Surrogate-model predictions for known or invented materials (not calculations):

Calculations on Li<sub>2</sub>V<sub>2</sub>Ge<sub>2</sub>O<sub>9</sub> (space group #60) with ML-r2SCAN+U yield an energy gain of the FM state over the most stable alternative spin configuration of -2 meV per magnetic atom.